Learned estimates of DFT results for real and hypothetical materials

ML-r²SCAN predicts that NaPbNdIrO6 in P21 has a low-frequency dielectric constant of 23.8.
ML-r²SCAN predicts that the (110) surface of Cs2LiLuH6 in Fm-3m has an E_surf of 0.27 J/m².
ML-r²SCAN predicts that LaRu2 on 4H-SiC(0001) has an interface energy of 0.72 J/m².
ML-r²SCAN+rVV10 predicts that Fr5Be3CuBi2P6 in P21 has an E_form of -0.47 eV atom⁻¹.
ML-r²SCAN with hybrid band edges predicts that amorphous Ti₀.₃Ge₀.₇O₂/4H-SiC (remark: a learned potential made the glass; this method failed a lab check) has an electron tunneling barrier of 0.48 eV.
ML-r²SCAN+rVV10 gives non-crystalline Si<sub>27.2</sub>Ba<sub>12.2</sub>O<sub>48.5</sub>N<sub>12.1</sub> (remark: a learned potential made the glass) a Young's modulus of 68 GPa.
ML-r²SCAN+rVV10 with HSE06 band edges gives R-3m NaRhO₂(0001) deposited on I4₁/a CaWO₄(001) a VBM of NaRhO₂ relative to CaWO₄ of 4.29 eV.
ML-r²SCAN+rVV10 predicts that a Sb₂P₂Te₅S(0001) slab in No. 160 has an E_surf of 0.17 J/m².
ML-r²SCAN gives amorphous Y38Al34Sc15Si13 oxide (remark: a learned potential made the glass) a formation energy per atom (ΔE_f) of -3.44 eV atom⁻¹.
ML-HSE06 predicts that SrZnCr2O8 in P21/c has an estimated bandgap of 3.87 eV.
an ML model of a learned potential gives amorphous Si22Ge23Se55 a ρ_mass of 3.76 g cm⁻³.
ML-r²SCAN+rVV10 gives a-P₂₀Te₄₀S₄₀ (at.%) (remark: a learned potential made the glass) a mass density ρ_m of 3.88 g cm⁻³.
ML-r²SCAN with HSE06 band edges gives the CuAl/ZnO(10-10) metal-semiconductor junction (remark: this method failed a lab check) an n-type SBH of -0.35 eV.
ML-r²SCAN+rVV10 gives AgSc₂Ge₂ in No. 127 a shear modulus μ of 57 GPa.
ML-r²SCAN+rVV10 gives a-Al₈₃N₁₇ (density 1.775 g/cm³) (remark: a learned potential made the glass) a formation energy per atom (E_form) of -0.19 eV atom⁻¹.
ML-r²SCAN gives TaY₅CeN₈ in No. 71 an incompressibility of 180 GPa.
ML-r²SCAN gives HfSi in No. 63 an unscreened plasma frequency ω_p from the r²SCAN functional of 3.75 eV.
ML-r²SCAN+rVV10 with HSE06 band edges predicts that Al(001) on ZrO2(110) (polar orthorhombic hafnia structure) has an n-type SBH of 1.30 eV.
ML-r²SCAN gives the neutral Y vacancy (VY) in Y₂O₃ in No. 206 (Y-rich regime) a defect formation energy of 14.13 eV.
ML-r²SCAN+rVV10 gives bilayer SbCl3 (remark: this method failed a lab check) a work of separation W_sep of 0.200 J/m².
ML-r²SCAN predicts that Fe₄₉Ti₃₈Si₁₃ amorphous alloy (remark: a learned potential made the glass; the modulus is about 15% above a fully relaxed glass's) has a Young's modulus of 134 GPa.
ML-HSE06 gives a Sn₂Ca₂S₃O₃(110) slab in No. 136 (from the bulk band edges) an ionisation energy of 6.66 eV.
ML-r²SCAN+rVV10 gives CaU4Hg8 in R-3m a shear modulus μ of 23.7 GPa.
ML-HSE06 gives a-(La₂O₃)₀.₄₈₁(MgO)₀.₅₁₉ (remark: a learned potential made the glass) an estimated bandgap with tail states of 4.62 eV.